InGaAs2 (001) contacted by PtAl2 was studied in ML-r²SCAN, where its specific interfacial energy equals 0.90 J m-2.